Machine-learning estimates for known or invented materials (not first-principles results):

We ran ML-HSEsol on MgGa2Te4 [I-4] and found that its static ε_r is 9.8.
We ran ML-DFT (r2SCAN) on a dilute Sr solute in Au [Fm-3m] and found that its impurity solution energy relative to its pure element is -1.39 eV.
When glassy W48Ir42Pt10 is calculated with ML-DFT (r2SCAN) (remark: a learned potential made the glass), the mass density is 16.34 g cm⁻³.
We ran ML-r2SCAN with HSE06 band edges on a vacant P site in Zn2GaPS2 [No. 36] (remark: further charges may be stable) and found that its (+/0) donor level above the valence band is 1.48 eV.
We ran ML-DFT (r2SCAN) on the (010) surface of Cs2Ti2S5 [C2/m] and found that its E_vac − E_VBM is 4.89 eV.
When TlLu(CO3)2 [No. 15] is calculated with ML-DFT (r2SCAN) (remark: without LO-TO splitting), the highest phonon wavenumber at q = 0 (without LO–TO splitting) is 1516 1/cm.
When CsRbTlAlS4 [No. 15] is calculated with ML-HSE06 with spin-orbit coupling where it matters, over all directions, the conduction-band effective mass is 0.60 m_e.
When Se-site F in Cd3ZnSe4 [No. 215] (at the chemical potential limit most favorable to the defect) is calculated with ML-r2SCAN+rVV10 with HSE06 band edges (remark: further charges may be stable), the formation energy for E_F in the middle of the band gap is 0.78 eV.
We ran ML-DFT (PBEsol) on Ba2Ge [No. 62] and found that its modulus of rigidity (G) is 12.5 GPa.
We ran ML-r2SCAN+rVV10 on Te41As40S19 glass (remark: a learned potential made the glass) and found that its mass density is 4.80 g cm⁻³.
When vanadium-site Zn in silver orthovanadate (Ag3VO4) [No. 5] (at the chemical potential limit most favorable to the defect) is calculated with ML-r2SCAN with HSE06 band edges (remark: further charges may be stable), the formation energy for E_F in the middle of the band gap is 2.63 eV.
When calcium metaniobate (CaNb2O6) [No. 162] is calculated with ML-DFT (r2SCAN), the modulus of rigidity (G) is 53 GPa.
When KTlMgF4 [I4mm] is calculated with ML-DFT (r2SCAN), the conduction-band effective mass is 0.66 m_e.
We ran ML-r2SCAN+rVV10 with HSE06 band edges on Te-site Br in Cd3Te2Se [No. 9] (remark: further charges may be stable) and found that its (0/-) acceptor level above the valence band is 1.70 eV.
We ran ML-DFT (r2SCAN) on glassy Fe51Co25Nb19P5 (remark: a learned potential made the glass) and found that its energy of formation is 0.03 eV atom⁻¹.
When a (101)-oriented Pd2CoSi surface [No. 62] is calculated with ML-DFT (r2SCAN), the work function is 4.62 eV.
When a S-on-Se antisite defect in Cd5SeS4 [No. 160] (at the chemical potential limit most favorable to the defect) is calculated with ML-r2SCAN+rVV10 with HSE06 band edges (remark: further charges may be stable), the formation energy for E_F in the middle of the band gap is -0.13 eV.
When Mg2Y on InP(001) is calculated with ML-r2SCAN with HSE06 band edges (remark: this method failed a lab check), the n-type barrier height is 0.03 eV.
We ran an ML model of a learned potential on La2O3-Al2O3 glass (29 mol% Al2O3, balance La2O3) and found that its mass density is 5.37 g cm⁻³.
We ran ML-DFT (r2SCAN) on Ra4Ca2Hf5TiO18 [Amm2] and found that its clamped-ion permittivity ε_∞ computed with the r2SCAN functional is 4.39.
When HfO2-Al2O3-SiO2 glass (molar ratio 67.1:17.6:15.3) is calculated with ML-r2SCAN with HSE06's shift (remark: a learned potential made the glass; this method failed a lab check), the estimated Tauc band gap is 5.74 eV.
When ScTi7 [No. 225] is calculated with ML-DFT (r2SCAN), the intraband plasma frequency is 3.77 eV.
When CaAcAgHgO4 [P2/m] is calculated with ML-DFT (r2SCAN), the clamped-ion permittivity ε_∞ computed with the r2SCAN functional is 4.12.
When the In0.4375Al0.5Ga0.0625Sb/AlP1−xSbx (x = 0.8125) heterojunction on Al0.9375Ga0.0625Sb(001) is calculated with ML-HSE06 + spin-orbit coupling (remark: this method failed a lab check), the conduction band offset of AlP0.1875Sb0.8125 with respect to In0.4375Al0.5Ga0.0625Sb is -0.20 eV.